interface of aluminum nitride with In₀.₁₂₅Al₀.₆₂₅Ga₀.₂₅N grown on GaN(0001) | ML-HSE06 + SOC (remark: this method failed a lab check) | CBM of the second layer relative to the first layer -1.1 eV
MoO₇RbTc(100) surface in Pnnm, orthorhombic | ML-r2SCAN+U+rVV10 | E_vac − E_VBM 7.4 eV
As₃LaNd₂Sr₆ in R3̄m, rhombohedral | ML-r2SCAN+rVV10 | E_f -0.8 eV per atom
Al₁₄Ga₇Ra₁₅ in Amm2, orthorhombic | ML-r²SCAN | G 19 GPa